These calculated values have been blurred a little, so none is exact

- hexagonal lanthanum(III) oxide (space group P-3m1), F–vacancy pair moving on the O sublattice, 3+ charge state: approximate DFT-HSE06 (remark: The guest and the vacancy have formal charges of one sign, so they may repel, and be kept together only by the definition) migration barrier (within the (0 0 1) plane) 0.52 eV
- magnesia, Ga substituting for Mg paired with Ga substituting for Mg: approximate DFT-HSE06 binding energy (positive if they attract) (between neutral defects) 0.98 eV
- quartz (silicon dioxide) (space group P3221), S substituting for O paired with Al substituting for Si: approximate DFT-HSE06 (remark: Al_Si–S_O(+3) may not be converged) transition level above valence band (+3/+2) 1.05 eV
- polar orthorhombic hafnium dioxide (space group Pca21), Ta–vacancy pair moving on the Hf sublattice, 3- charge state: approximate DFT-r2SCAN migration barrier (along [0 0 1]) 2.52 eV